Estimated by a model fitted to DFT

At the estimated r2SCAN+rVV10 level, a film of LuRh₂(100) on IrO₂(100) shows a W_sep of 4.77 J m⁻².

According to estimated r2SCAN+rVV10, Pm-3m Ni3Si(111) on Pm-3m SmRh(110) has a W_sep of 3.21 J m⁻².

According to estimated r2SCAN+rVV10, a film of TaO₂(101) on Ca(111) has a W_sep of 1.7 J m⁻².

At the estimated r2SCAN+rVV10 level, a film of Zr(101̄0) on HoHg(110) shows a W_sep of 2.67 J m⁻².

At the estimated r2SCAN+rVV10 level, Im-3m Na(110) on P3121 IrGe4(10-11) shows a W_sep of 1.23 J m⁻².

According to estimated r2SCAN+rVV10, a film of Pd(111) on Co₂MnSn(110) has a W_sep of 4.07 J m⁻².

According to estimated r2SCAN+rVV10, a film of Cs(110) on rhombohedral LaAlO₃(101̄4) (remark: this method failed a lab check: work of separation) has a W_sep of 0.48 J m⁻².

At the estimated r2SCAN+rVV10 level, a film of TiRu(100) on InTe(100) shows a W_sep of 2.82 J m⁻².